ML estimates (not calculations)

(2 2 1) LiSi6N4 surface in Cc / ML-r²SCAN / adsorption energy of S by r2SCAN: -2.02 eV
(10-10) DyAl6Sn6 surface in P6/mmm / ML-r²SCAN / adsorption energy of H by r2SCAN: -0.17 eV